{"formula": "Sc6As2PSe3", "sg": "C2/m, No. 12", "xc": "ML-HSE06", "predicted band gap Eg [eV]": 0.00}